Provenance: each value below was estimated by a machine-learned model emulating the named method, and none was calculated or measured. Some random noise has been added.

If you need the segregation energy (energy change on moving the dopant from inside the semiconductor to its most stable interface site) for a single F interstitial located at the Si(110)/ZrB₁₂ boundary (remark: an idealized interface), estimated r²SCAN gives -0.6 eV.
What does estimated r²SCAN give for the dopant segregation energy (positive if the dopant prefers the semiconductor interior to every interface site) of the Ag_i defect at the SiGe(110) face beneath a layer of AuGa (relaxed from COD 9008926) (remark: an idealized interface)? -2.6 eV.
[estimated r²SCAN] The segregation energy per atom (most stable interface position minus a position inside the semiconductor) for a substitutional Sb atom at the junction of La₃Se₄ and Ge(100) (remark: an idealized interface) is -1.1 eV.
The segregation energy (minimum dopant energy over interface sites minus its energy within the semiconductor) for substitutional P at the interface between NbAl₃ and Si(111) (remark: an idealized interface), according to estimated r²SCAN, is about -1.48 eV.
For the segregation energy per dopant atom for Ga on the Si sublattice sitting between the Pb film and the Si(110) surface (remark: an idealized interface), the estimated r²SCAN value is -1.05 eV.
Note that the estimated r²SCAN dopant segregation energy for BaGe₆ on Si(110) with Ni at an interstitial site at the interface (remark: an idealized interface) is about -0.29 eV.
Method: estimated r²SCAN; property: dopant segregation energy; structure: N at a site normally held by Si at the buried interface of Ca-covered Si(111) (remark: an idealized interface); value: -1.30 eV.
Evaluating the dopant segregation energy for O at an interstitial site where PdGa₅ meets Si(100) (remark: an idealized interface) with estimated r²SCAN gives -0.56 eV.
For reference, the estimated r²SCAN segregation energy (minimum dopant energy over interface sites minus its energy within the semiconductor) for an interstitial Ti atom at the interface that Si(110) forms with PdSi (MnP type) (remark: an idealized interface) is -1.78 eV.
Entry for the Ni_i defect in the interfacial region of Ru/SiGe(100) (remark: an idealized interface): estimated r²SCAN segregation energy (best interface site versus semiconductor bulk, negative values favour pile-up) = about -1.4 eV.
System: the H interstitial at the interface between Tl (hcp) and Si(100) (remark: an idealized interface); functional: estimated r²SCAN; dopant segregation energy (positive if the dopant prefers the semiconductor interior to every interface site): -1.45 eV.
At the estimated r²SCAN level, the interface segregation energy (lowest-energy interface site minus semiconductor bulk site) for Cd on Si(100) with the Hf_i defect at the interface (remark: an idealized interface) is about -2.2 eV.
